Every entry in this file is a machine-learned estimate of what the listed functional would return, not a calculated or measured result. Some random noise has been added.

Our ML-estimated HSE06 estimate of the attachment energy (one extra neutral interstitial joining a neutral cluster, positive if bound) for the complex formed when an interstitial Nb atom joins a vacancy whose nearest neighbours include two N in silicon is about 2.25 eV.
ML-estimated HSE06 predicts the neutral-pair binding energy for a vacancy on the Si sublattice in SiGe (F-43m) after capturing the Hf_i defect to be about 3.0 eV.
In ML-estimated HSE06, the pair binding energy (energy of the isolated neutral defects minus that of the neutral pair) associated with a defect pair in SiGe, ordered as zinc blende (the real alloy is random) with Ru at a site normally held by Si next to a single In atom replacing Si is about 0.1 eV.
In the case of the nearest-neighbour configuration of a single N interstitial and Y on the Si sublattice in SiGe, ordered as zinc blende (the real alloy is random), the binding energy (drop in energy from two distant neutral defects to one neutral pair) from ML-estimated HSE06 is 1.76 eV.
ML-estimated HSE06 | a complex of a single Cr atom replacing Si and a single S interstitial at nearest-neighbour separation in Si | complex binding energy (sum of the two neutral formation energies minus that of the neutral pair) | about 1.4 eV
In ML-estimated HSE06, the neutral-pair binding energy (positive when the pair is more stable than its separate neutral parts) associated with a complex of Sr substituting for Si and interstitial N at nearest-neighbour separation in Si is 2.4 eV.
Using ML-estimated HSE06, we find that the full dissociation energy (cost of separating the cluster into a vacancy and individual dopants, all neutral) for a vacancy decorated with three In and one As on adjacent substitutional sites in silicon is 6.4 eV.
With ML-estimated HSE06, the binding energy (drop in energy from two distant neutral defects to one neutral pair) for Hf on the Si sublattice and a single Hf interstitial side by side in SiGe, ordered as zinc blende (the real alloy is random) is 1.85 eV.
Q: What is the ML-estimated HSE06 total complex binding energy (summed formation energies of the neutral constituents minus that of the neutral cluster) for the N3V cluster in germanium? A: about 5.0 eV.
For a system consisting of a substitutional Hf atom paired with a single C interstitial at nearest-neighbour distance in silicon, the ML-estimated HSE06 pair stabilization energy (energy saved by combining two neutral defects into a neutral complex) is 1.96 eV.
For P occupying one Ge site directly beside the Fe_Ge substitutional defect in SiGe (F-43m), the neutral-pair binding energy expected from ML-estimated HSE06 is 1.4 eV.
As for interstitial Zn trapped by a monovacancy with one S substituted in its first shell in Ge (remark: all defects neutral), the stepwise interstitial binding energy with ML-estimated HSE06 comes out at about 4.65 eV.
The value we adopt for the ML-estimated HSE06 pair dissociation energy (energy needed to split the neutral pair into isolated neutral defects) of N at an interstitial site and the Ni-on-Ge substitution in adjacent positions in the germanium lattice is 1.5 eV.
ML-estimated HSE06 predicts the neutral binding energy (referenced to the two isolated neutral defects, positive if pairing is favoured) for the Al_Si substitutional defect next to substitutional Sb on the Ge site in SiGe, ordered as zinc blende (the real alloy is random) to be 1.7 eV.
At the ML-estimated HSE06 level, the interstitial binding energy (relative to the existing neutral cluster and a distant neutral interstitial, positive if bound) for an extra Cu atom between lattice sites added to a vacancy decorated with two Si on adjacent substitutional sites in Ge is 3.78 eV.
The pair binding energy (neutral charge states, negative if unbound) obtained with ML-estimated HSE06 for Au on the Si sublattice and one Br atom in place of a host Si atom side by side in SiGe, ordered as zinc blende (the real alloy is random) is about 1.6 eV.
In the ML-estimated HSE06 description of H at an interstitial site as a nearest neighbour of the Fe_i defect in SiGe (F-43m), the pair binding energy (neutral charge states, negative if unbound) is about 1.72 eV.
The ML-estimated HSE06 value of the neutral complex binding energy for C at an interstitial site adjacent to Sb substituting for Si in Si (Fd-3m) is 1.0 eV.
